Calculated results with some random noise added

An extra, interstitial hydrogen atom beside carbon in place of one oxygen atom in baddeleyite-type HfO2 was studied in approximate HSE06 (remark: C_O–H_i(+5) may not be converged), where its complex binding energy for total charge +5 equals -0.48 eV.